Estimated by a model fitted to DFT

Im-3m Nb(100) on Pbca ZnAs(100); estimated r2SCAN+rVV10 (remark: this method failed a lab check: work of separation); work of separation: 3.33 J/m²
V6Si5(011) deposited on Ba4As2O(110); estimated r2SCAN+rVV10 (remark: this method failed a lab check: work of separation); work of separation: 1.41 J/m²
TiTe2(0001) deposited on Rh2P(111); estimated r2SCAN+rVV10; work of separation: 1.46 J/m²
AgI(100) deposited on PbS(100); estimated r2SCAN+rVV10; work of separation: 0.38 J/m²
Zr3Te(100) deposited on cubic TaN(100); estimated r2SCAN+rVV10; work of separation: 2.35 J/m²
I4/mmm TaNi2(001) on P42/mnm MoO2(001); estimated r2SCAN+rVV10; work of separation: 2.26 J/m²
ScSb(100) deposited on rock-salt NbN(100); estimated r2SCAN+rVV10; work of separation: 1.21 J/m²
WSi2(110) deposited on Ho2O2Se(0001); estimated r2SCAN+rVV10 (remark: this method failed a lab check: work of separation); work of separation: 1.37 J/m²
TiAl(101) deposited on Ti3Al(0001); estimated r2SCAN+rVV10; work of separation: 4.32 J/m²
HfRu(110) deposited on YPt3(110); estimated r2SCAN+rVV10; work of separation: 4.85 J/m²
Li2PdO2(001) deposited on CaI2(0001); estimated r2SCAN+rVV10; work of separation: 0.23 J/m²
Ni(111)/TiO2-terminated BaTiO3(001) interface; estimated r2SCAN+rVV10 (remark: this method failed a lab check: a work of adhesion's change between two substrates); work of separation: 1.8 J/m²